| Compound | Symmetry | Case | Functional | Remark | Result |
|---|---|---|---|---|---|
| Ba<sub>2</sub>Sn(PO<sub>4</sub>)<sub>2</sub> | P2<sub>1</sub>/c, no. 14 | - | ML-r2SCAN+U | - | electron band mass 2.06 m₀ |
| PtOF<sub>2</sub> | Pca2<sub>1</sub>, no. 29 | H interstitial | ML-DD-RSH-CAM | further charges may be stable | charge-state transition level (1+/0) referenced to the VBM 2.32 eV |
| Cd0.3125Mg0.6875S0.1875Te0.8125/Hg0.375Mg0.625S0.4375Te0.5625 on CdTe(001) | - | - | ML-HSE06 + SOC | this method failed a lab check | band offset CBM(Hg<sub>0.375</sub>Mg<sub>0.625</sub>S<sub>0.4375</sub>Te<sub>0.5625</sub>) − CBM(Cd<sub>0.3125</sub>Mg<sub>0.6875</sub>S<sub>0.1875</sub>Te<sub>0.8125</sub>) -0.69 eV |
| InP/Cd<sub>x</sub>Mg<sub>1−x</sub>Se (x = 0.125) interface grown on InP(001) | - | - | ML-HSE06 + SOC | this method failed a lab check | band offset CBM(Cd<sub>0.125</sub>Mg<sub>0.875</sub>Se) − CBM(InP) 0.62 eV |
| Ag<sub>2</sub>PbSe<sub>3</sub> | Cc, no. 9 | (010) facet | ML-r2SCAN+rVV10 | - | E<sub>surf</sub> 0.37 J/m^2 |
| Gd2Zr2N3 | C2/m | (311) surface | an ML model of the study of adsorption in HSE06+D4 (starting from r2SCAN's structures) | - | HSE06+D4 adsorption energy of hydrogen -1.29 eV |
| Ta6V2OsC3 | P31m | - | ML-r2SCAN, quasi-harmonic to first order | - | direction-averaged linear expansion coefficient α<sub>L</sub>(300 K) computed with the r2SCAN functional 5.3 ppm/K |
| β-(In<sub>x</sub>Ga<sub>1−x</sub>)<sub>2</sub>O<sub>3</sub> (x = 0.25)/β-Al<sub>x</sub>In<sub>1−x</sub>GaO<sub>3</sub> (x = 0.75) interface grown on β-Al<sub>0.25</sub>Ga<sub>1.75</sub>O<sub>3</sub>(−201) | - | - | an ML model of a dielectric-dependent hybrid + SOC | this method failed a lab check | band offset CBM(β-Al<sub>0.75</sub>In<sub>0.25</sub>GaO<sub>3</sub>) − CBM(β-In<sub>0.5</sub>Ga<sub>1.5</sub>O<sub>3</sub>) 0.72 eV |
| Mg3Se2O7 | P42/n | - | ML-r2SCAN+U | - | estimated E<sub>g</sub> 4.52 eV |
| a-SiO<sub>2</sub>/(Yb,Tc)O<sub>x</sub>/a-HfO<sub>2</sub> (Yb:Tc = 75:25 in the interlayer) | - | - | ML-r²SCAN | a learned potential made the glass; this method failed a lab check; the HfO2 is largely crystalline | change in threshold voltage -0.206 V |
| In<sub>x</sub>Al<sub>1−x</sub>N (x = 0.1875)/ZnO interface grown on GaN(10−10) | - | - | ML-HSE06 + SOC | this method failed a lab check | band offset CBM(ZnO) − CBM(In<sub>0.1875</sub>Al<sub>0.8125</sub>N) -0.63 eV |
| Bi | C2/m, no. 12 | dilute-limit Ru incorporation | ML-r2SCAN+rVV10 | - | dissolution energy from the elemental solute 1.94 eV |
| Sr<sub>3</sub>Lu<sub>3</sub>Hf<sub>3</sub>ScO<sub>15</sub> | C2/c, no. 15 | temperature: 300 K | ML-r²SCAN | - | lattice thermal conductivity without isotope scattering 3.8 W m-1 K-1 |
| KFe<sub>12</sub>Sn<sub>3</sub>Sb<sub>3</sub> | P-62m, no. 189 | - | ML-r²SCAN | - | bulk modulus B<sub>0</sub> 65 GPa |
| platinum containing dissolved cobalt at 650 kelvin | - | - | ML-r²SCAN | - | free energy change per solute atom on segregation from the bulk to grain boundaries 0.05 eV |
| Ca3SiO | Imma | B on Si's site | ML-r2SCAN with HSE06 band edges | further charges may be stable | charge-state transition level (0/1−) referenced to the VBM 0.11 eV |
| CuZn(110) on GeO2(100) (rutile structure) | - | - | ML-r2SCAN+rVV10 | this method failed a lab check | ideal work of separation (W<sub>sep</sub>) 0.67 J/m^2 |
| 1L-HfSe<sub>2</sub>/Cu(110) | - | - | ML-r2SCAN+rVV10 | - | work of separation without relaxation 1.00 J/m^2 |
| CdGa<sub>4</sub>As<sub>4</sub>O | R3m, no. 160 | antisite As on the O sublattice, at the defect's most favorable μ limit | ML-r2SCAN with HSE06 band edges | further charges may be stable | formation energy (E<sub>F</sub> = E<sub>g</sub>/2) 1.07 eV |
| 1L-MoSi<sub>2</sub>N<sub>4</sub>/NbS<sub>2</sub> | - | - | ML-r2SCAN+rVV10 with HSE06 band edges | this method failed a lab check | E<sub>c</sub> − E<sub>F</sub> at the interface 2.00 eV |
| Al<sub>5</sub>Fe<sub>15</sub>Bi<sub>12</sub>O<sub>48</sub> | C2, no. 5 | neutral Al monovacancy, aluminum chemical potential at its upper limit | ML-r²SCAN | - | E<sub>f</sub> 9.90 eV |
| crystalline W<sub>3</sub>ZrN<sub>4</sub>/HfO<sub>2</sub> interface | - | - | ML-r²SCAN | a learned potential made the glass; this method failed a lab check | effective work function (EWF) 4.43 eV |
| Y<sub>5</sub>Sn<sub>3</sub> contact to AlAs(110) | - | - | ML-r²SCAN | - | energy per unit interface area -0.38 J/m^2 |
| ZrCu<sub>5</sub> contact to GaAs(100) | - | - | ML-r2SCAN with HSE06 band edges | this method failed a lab check | E<sub>c</sub> − E<sub>F</sub> at the interface 0.47 eV |
| Cu<sub>2</sub>InAlTe<sub>4</sub> | I-4, no. 82 | substitutional N on the Te site, at the defect's most favorable μ limit | ML-r2SCAN+rVV10 with HSE06 band edges | further charges may be stable | formation energy (E<sub>F</sub> = E<sub>g</sub>/2) 3.11 eV |
| Ag(001) coating on Y<sub>2</sub>Si<sub>2</sub>O<sub>7</sub>(111) | - | - | ML-r2SCAN+rVV10 with HSE06 band edges | - | E<sub>c</sub> − E<sub>F</sub> at the interface 2.49 eV |
| K<sub>3</sub>SbS<sub>4</sub> | I-43m, no. 217 | - | ML-r²SCAN | - | ε<sub>inf</sub> 3.70 |
| Na8CeSn6O18 | R-3m | - | ML-HSE | - | ε<sub>inf</sub> 3.19 |
| LaV<sub>5</sub>O<sub>10</sub> | C2/m, no. 12 | - | ML-r2SCAN+U | - | estimated E<sub>g</sub> 0.23 eV |
| HoPdGa<sub>2</sub> | Cmcm, no. 63 | neutral Pd monovacancy, palladium chemical potential at its upper limit | ML-r²SCAN | - | E<sub>f</sub> 2.42 eV |
| Sn<sub>3</sub>Bi<sub>4</sub>Te<sub>8</sub>S | Pmmn, no. 59 | - | ML-r2SCAN+rVV10 | - | electron band mass 0.210 m₀ |
| Sb(0001) on top of GdScO<sub>3</sub>(001) | - | - | ML-r2SCAN+rVV10 | this method failed a lab check | separation work 0.42 J/m^2 |